Estimated by a model fitted to DFT

According to estimated HSE06, a Cu atom at an interstitial site next to interstitial Cu in monoclinic HfO2 (remark: shallow levels aren't counted) has a transition level above valence band (+3/+2) of 2.18 eV. According to ML-estimated HSE06, a chlorine atom occupying a carbon site paired with fluorine in place of one carbon atom in 4H-SiC has a binding energy (attraction positive) for Cl_C(+3) + F_C(+1) → Cl_C–F_C(+4) of -0.14 eV. According to estimated HSE06, an extra Cu atom between lattice sites and Cl at a site normally held by O on neighbouring sites in α-Al2O3 has a binding energy associated with Cl_O(-1) + Cu_i(-1) → Cl_O–Cu_i(-2) of 0.85 eV.